{"formula": "La2TiPt3Sn4 intermetallic", "sg": "P-4m2", "xc": "ML-HSE06", "predicted energy band gap [eV]": 0.00}
{"formula": "Cu2HgSnTeSe3", "sg": "Cm", "xc": "ML-HSE06", "predicted energy band gap [eV]": 0.24}
{"formula": "CaCu2MnO2Te2", "sg": "P-4m2", "xc": "ML-GW (G₀W₀@HSE06)", "predicted energy band gap [eV]": 0.38}
{"formula": "Cl4Cs6O", "sg": "R-3c", "xc": "ML-HSE06", "predicted energy band gap [eV]": 3.21}
{"formula": "RhS3Se3V2", "sg": "C2/m", "xc": "ML-HSE06", "predicted energy band gap [eV]": 0.00}
{"formula": "manganese chromium oxide Mn2CrO4", "sg": "C2/c", "xc": "ML-GW (G₀W₀@r2SCAN)", "predicted energy band gap [eV]": 2.14}
{"formula": "Al4Ca6MgSb12Yb", "sg": "Pmmn", "xc": "ML-HSE06", "predicted energy band gap [eV]": 0.00}
{"formula": "Al3Hg2Ir5Mn2Se16", "sg": "P-1", "xc": "ML-HSE06", "predicted energy band gap [eV]": 1.04}
{"formula": "cesium thallium plutonium oxide Cs3Tl2PuO6", "sg": "C2/m", "xc": "ML-GW (G₀W₀@r2SCAN)", "predicted energy band gap [eV]": 3.00}
{"formula": "lithium calcium magnesium chloride Li2CaMgCl6", "sg": "R3", "xc": "ML-HSE06", "predicted energy band gap [eV]": 7.15}
{"formula": "Pr3S3Sb", "sg": "R-3", "xc": "ML-HSE06", "remark": "4f levels left out", "predicted energy band gap [eV]": 0.75}
{"formula": "Ge7K32O32Si", "sg": "C2/m", "xc": "ML-HSE06", "predicted energy band gap [eV]": 3.98}